## NaInSi2P4 (I-4), Al_Si defect
an ML model of the study of a defect (r2SCAN, against HSE06's band edges) results
remark: further charges may be stable
defect formation energy (DFE) with E_F at the center of the band gap, under defect-favoring growth conditions: 0.5 eV

## CrSi deposited on Si (111)
ML-r2SCAN with HSE06 band edges results
remark: this method failed a lab check
φ_Bn: 0.5 eV

## Mn2Rh3Co6Ge (Immm)
ML-r2SCAN results
E_f: -0.1 eV atom⁻¹

## face-centered cubic Rh (100)/orthorhombic ScAlN2 (010) [wurtzite (10-10)] interface
ML-r2SCAN+rVV10 with HSE06 band edges results
remark: this method failed a lab check
φ_Bn: 2.5 eV